Q: What does ML-r2SCAN with HSE06 band edges give for a VSn2/β-Ga2O3(001) Schottky junction (remark: this method failed a lab check)?
A: The electron barrier is 0.45 eV.

Task: estimate the ML-DFT-r2SCAN result for orthorhombic Sr2AlAu3Pd4 [Pmmm].
Answer: plasma frequency 4.06 eV

Task: estimate the ML-DFT-r2SCAN result for orthorhombic HfPdAu [Cmcm].
Answer: estimated band gap 0.00 eV

Q: What does ML-r2SCAN+rVV10 give for a-Nb12.7Bi10.7Zr6.9Ba4.1O65.6 (remark: a learned potential made the glass)?
A: The formation energy is -2.69 eV/atom.

Q: What does ML-r2SCAN+rVV10 give for the (11-1) surface of BaMg7Sb7Br7O17 [P21/c]?
A: The ionization potential is 5.82 eV.

Task: estimate the ML-DFT-r2SCAN result for trigonal ZnGa8Al6 [P-3].
Answer: plasma frequency 6.88 eV

Q: What does ML-r2SCAN+rVV10 with HSE06 band edges give for Nowotny–Juza LiZnP(110) on a tetragonal AgGaS2(101) substrate?
A: The valence offset (film less substrate) is 0.99 eV.

Q: What does ML-DFT-HSE06 give for triclinic C14H18Br2P2 [P1]?
A: The estimated band gap is 4.49 eV.

Task: estimate the ML-DFT-PBEsol result for cubic MgGaAu [Im-3m].
Answer: resistivity at 300 K 10.0 μΩ cm

Task: estimate the ML-DFT-r2SCAN result for triclinic Ta2N3F [P-1].
Answer: electronic permittivity 7.84

Q: What does ML-r2SCAN+rVV10 give for monoclinic K3Sr2US6 [C2/m] (for T = 300 K)?
A: The isotopically pure lattice thermal conductivity is 3.06 W/(m K).

Q: What does ML-r2SCAN+rVV10 with HSE06 band edges give for monoclinic Sr2B2O5(101) on a cubic Si(100) substrate, coincidence cell 4?
A: The valence offset (film less substrate) is -3.81 eV.